Predictions of a model fitted to DFT for real and hypothetical materials

La3Ga5Co5Bi2Ru5 in Cmmm was studied in ML-DFT (r2SCAN), where its mean imaginary dielectric constant ε₂ due to interband transitions at wavelengths of 800 to 2500 nm equals 37.4. Within ML-DFT (r2SCAN), Al2Ru5InB2 in P4/mbm is found to have a mean imaginary dielectric constant ε₂ due to interband transitions at wavelengths of 800 to 2500 nm of 34.3. Within ML-r2SCAN+U, ordered Cu2I1.5Br1.5 in R3m is found to have a mean imaginary dielectric constant ε₂ due to interband transitions at wavelengths of 800 to 2500 nm of 5.2. Co2KGe in P4/mmm was studied in ML-DFT (r2SCAN), where its mean imaginary dielectric constant ε₂ due to interband transitions at wavelengths of 800 to 2500 nm equals 14.8. Sc9MnPd12W in I-42m was studied in ML-DFT (r2SCAN), where its mean imaginary dielectric constant ε₂ due to interband transitions at wavelengths of 800 to 2500 nm equals 36.1. Within ML-DFT (r2SCAN), Ba2CaCr4Ir3 in P-4m2 is found to have a mean imaginary dielectric constant ε₂ due to interband transitions at wavelengths of 800 to 2500 nm of 25.9. Within ML-DFT (r2SCAN), HfMnIrPtRh4 in I4/mcm is found to have a mean imaginary dielectric constant ε₂ due to interband transitions at wavelengths of 800 to 2500 nm of 64.6. Within ML-DFT (r2SCAN), Hf4PdAl in I422 is found to have a mean imaginary dielectric constant ε₂ due to interband transitions at wavelengths of 800 to 2500 nm of 57.9. MgAg2Ga5 in Pbam was studied in ML-DFT (r2SCAN), where its mean imaginary dielectric constant ε₂ due to interband transitions at wavelengths of 800 to 2500 nm equals 76.8. Zr2TiIr5 in Pbam was studied in ML-DFT (r2SCAN), where its mean imaginary dielectric constant ε₂ due to interband transitions at wavelengths of 800 to 2500 nm equals 38.3. Ca2ScAuPd4 in P2/m was studied in ML-DFT (r2SCAN), where its mean imaginary dielectric constant ε₂ due to interband transitions at wavelengths of 800 to 2500 nm equals 31.7. Within ML-DFT (r2SCAN), Y2MgBeBi2 in Pmm2 is found to have a mean imaginary dielectric constant ε₂ due to interband transitions at wavelengths of 800 to 2500 nm of 19.8. Within ML-DFT (r2SCAN), YCrIr4 in Cmmm is found to have a mean imaginary dielectric constant ε₂ due to interband transitions at wavelengths of 800 to 2500 nm of 60.8. Within ML-DFT (r2SCAN), CaIrAl2 in Cmcm is found to have a mean imaginary dielectric constant ε₂ due to interband transitions at wavelengths of 800 to 2500 nm of 28.6. Within ML-DFT (r2SCAN), Sr2AgAs2 in Immm is found to have a mean imaginary dielectric constant ε₂ due to interband transitions at wavelengths of 800 to 2500 nm of 3.5. Mg3MnAu12 in P4/mmm was studied in ML-DFT (r2SCAN), where its mean imaginary dielectric constant ε₂ due to interband transitions at wavelengths of 800 to 2500 nm equals 26.6. Within ML-DFT (r2SCAN), Ni2CuPd in Amm2 is found to have a mean imaginary dielectric constant ε₂ due to interband transitions at wavelengths of 800 to 2500 nm of 42.9. Ca2AgGa5 in I4/mmm was studied in ML-DFT (r2SCAN), where its mean imaginary dielectric constant ε₂ due to interband transitions at wavelengths of 800 to 2500 nm equals 55.1. Within ML-DFT (r2SCAN), CuFeAl in Imma is found to have a mean imaginary dielectric constant ε₂ due to interband transitions at wavelengths of 800 to 2500 nm of 43.3. ZnZrGaAl in Pmmm was studied in ML-DFT (r2SCAN), where its mean imaginary dielectric constant ε₂ due to interband transitions at wavelengths of 800 to 2500 nm equals 11.6. Pd3GaIn3 in R-3m was studied in ML-DFT (r2SCAN), where its mean imaginary dielectric constant ε₂ due to interband transitions at wavelengths of 800 to 2500 nm equals 21.6. ordered Ta0.5Nb1.5Ga in C2/m was studied in ML-DFT (r2SCAN), where its mean imaginary dielectric constant ε₂ due to interband transitions at wavelengths of 800 to 2500 nm equals 45.8. Within ML-DFT (r2SCAN), WAu2 in P-3m1 is found to have a mean imaginary dielectric constant ε₂ due to interband transitions at wavelengths of 800 to 2500 nm of 42.8. Within ML-r2SCAN+rVV10, Tb3O4 in Cmmm is found to have a mean imaginary dielectric constant ε₂ due to interband transitions at wavelengths of 800 to 2500 nm of 1.5.